Values estimated by a neural network for real and hypothetical materials (not first-principles results):

[an ML model of a learned potential] amorphous La–Y–Si–O (20.7 at.% La, 14.1 at.% Y, 4.3 at.% Si and 60.9 at.% O): density = 5.39 g/cm^3
[an ML model of a learned potential] amorphous Si51Se49: density = 3.22 g/cm^3